A fitted model's guesses for known or invented materials

non-crystalline lanthanum hafnium aluminum oxide (La0.45Hf0.37Al0.18O1.685) was studied in ML-r²SCAN+rVV10 (remark: a learned potential made the glass), where its Young's modulus equals 105 GPa. Cu3Mg8O12Sb [No. 10] was studied in ML-r2SCAN meta-GGA, where its estimated band gap equals 1.61 eV. O14P5Sm [No. 14] was studied in ML-r2SCAN meta-GGA, where its mean electron effective mass equals 0.57 electron masses. GeS7Sb4 [No. 164] was studied in ML-r2SCAN meta-GGA, where its electronic permittivity by r2SCAN equals 17.1.